compound & symmetry & system & method & remark & result \\
\hline
HfCa₆O₈ & #225 & Oᵢ center & ML-r²SCAN with HSE06 band edges & further charges may be stable & E(+/0) - E_VBM 1.0 eV \\
Al₄Y₄O₁₁ & #1 & - & ML-r²SCAN & - & κ_L (avg., isotopically pure, 300 K, r2SCAN-BTE) 8 W/mK \\